{"formula": "Al6Hf", "sg": "R-3", "xc": "ML-r2SCAN meta-GGA", "compression modulus [GPa]": 98}
{"formula": "CdAs2O6", "sg": "Pnma", "xc": "ML-r2SCAN meta-GGA", "compression modulus [GPa]": 171}
{"formula": "Ni4GeTe2", "sg": "R-3m", "xc": "ML-r²SCAN+rVV10", "compression modulus [GPa]": 64}
{"formula": "Sc12Nb4GeC12", "sg": "I-4", "xc": "ML-r2SCAN meta-GGA", "compression modulus [GPa]": 146}
{"formula": "Sr2CaInO", "sg": "P4/mmm", "xc": "ML-r²SCAN+rVV10", "compression modulus [GPa]": 47.0}
{"formula": "PuPtV", "sg": "Pnma", "xc": "ML-r2SCAN meta-GGA", "compression modulus [GPa]": 112}
{"formula": "K2HfTe4Se12", "sg": "P-4b2", "xc": "ML-r²SCAN+rVV10", "compression modulus [GPa]": 21.8}
{"formula": "Mg2Al5GaFe3", "sg": "Pm-3m", "xc": "ML-r2SCAN meta-GGA", "compression modulus [GPa]": 94}
{"formula": "YScSeS", "sg": "P63/mmc", "xc": "ML-r2SCAN meta-GGA", "compression modulus [GPa]": 95}
{"formula": "SbMgAuGa", "sg": "F-43m", "xc": "ML-r2SCAN meta-GGA", "compression modulus [GPa]": 71}
{"formula": "BaY4Sb5", "sg": "Imma", "xc": "ML-r²SCAN+rVV10", "compression modulus [GPa]": 55}
{"formula": "Y7Sc3Ge4Se19", "sg": "Pnnm", "xc": "ML-r²SCAN+rVV10", "compression modulus [GPa]": 62}
{"formula": "NiPNO5", "sg": "Pbcn", "xc": "ML-r²SCAN+U", "compression modulus [GPa]": 83}
{"formula": "KSr3AsOTe", "sg": "I4mm", "xc": "ML-r2SCAN meta-GGA", "compression modulus [GPa]": 37.1}
{"formula": "HfAl4Sb2Pd9Pt2", "sg": "Pmmm", "xc": "ML-r2SCAN meta-GGA", "compression modulus [GPa]": 165}
{"formula": "SnTaS4", "sg": "C2/m", "xc": "ML-r²SCAN+rVV10", "compression modulus [GPa]": 38.9}
{"formula": "Ag3Cu8AuO6", "sg": "P-1", "xc": "ML-r2SCAN meta-GGA", "compression modulus [GPa]": 81}
{"formula": "Be2Si2SbP3", "sg": "C2", "xc": "ML-r²SCAN+rVV10", "compression modulus [GPa]": 91}
{"formula": "Sr28Mg3Zn4Pd2", "sg": "Pnnm", "xc": "ML-r2SCAN meta-GGA", "compression modulus [GPa]": 15.5}
{"formula": "Mg2B2O", "sg": "R-3m", "xc": "ML-r2SCAN meta-GGA", "compression modulus [GPa]": 153}
{"formula": "Na6ZnSe4", "sg": "I4_1/acd", "xc": "ML-r²SCAN+rVV10", "compression modulus [GPa]": 28.0}
{"formula": "Ta2BiTeRuS6", "sg": "P-3m1", "xc": "ML-r²SCAN+rVV10", "compression modulus [GPa]": 45.0}
{"formula": "AlGaH18C10N2O12", "sg": "P-1", "xc": "ML-r²SCAN+rVV10", "compression modulus [GPa]": 27.2}
{"formula": "Li2Ge2Se5", "sg": "P2_1/c", "xc": "ML-r2SCAN meta-GGA", "compression modulus [GPa]": 19.7}